# Neural-network predictions for possibly hypothetical materials

crystal	space group	method	estimated Eg [eV]
Sc₅HfN₅	Cm, monoclinic	ML-DFT-HSE06	0.0
Sr₆ZrSb₆O₂₃	I4/mmm, tetragonal	ML-HSEsol	3.1
Ra2CoF8	Immm	ML-DFT-HSE06	3.2
TlYP₄O₁₂	Pmc2₁, orthorhombic	ML-DFT-HSE06	6.4
LiW₃Re₃Se₈	R3, rhombohedral	ML-DFT-HSE06	1.6
Cs₈LaGd₄Y₃Se₁₂S₄	C2/c, monoclinic	ML-G0W0 with spin-orbit coupling	3.2
BaCe₂CdO₆	Pmc2₁, orthorhombic	ML-DFT-HSE06	3.8
La2TiNbO7	P21	ML-GW (G0W0 from HSE06)	1.7
BaMgAg₂As₂	Pmm2, orthorhombic	ML-DFT-HSE06	0.2
La3Ta3N8	P4/mmm	ML-DFT-HSE06	0.0
Ca₂ZrMoO₆	P2₁/c, monoclinic	ML-DFT-HSE06	1.5
TlRhO₂(ONa)₂	Pc, monoclinic	ML-DFT-HSE06	1.6